Within ML-HSE06, a Cl atom occupying an O lattice site in cesium gallium titanium oxide (CsGaTi2O6) (Immm, #71) (remark: further charges may be stable) is found to have a trap level Et − Ev (+/0) of 3.73 eV.
glassy Si24As32Se44 (at.%) was studied in an ML model of a learned potential, where its density ρ equals 3.53 g/cm3.
Within an ML model of a learned potential, amorphous As55S37Se8 is found to have a density ρ of 3.52 g/cm3.
the interface of AlGaAs (Al content 6.25%) with In0.6875Al0.125Ga0.1875As on InP(001) was studied in ML-HSE06 + SOC (remark: this method failed a lab check), where its VBM of Al0.0625Ga0.9375As relative to In0.6875Al0.125Ga0.1875As equals 0.15 eV.